Ba$_{2}$TmBiO$_{6}$ [Fm$\bar{3}$m] was studied in ML-r2SCAN meta-GGA, where its energy offset of the second conduction band from the first equals 3.10 eV.
Fr3Cd2NiF9 [P-3m1] was studied in ML-r²SCAN+U, where its energy of the next same-spin conduction band above the lowest conduction band equals 0.83 eV.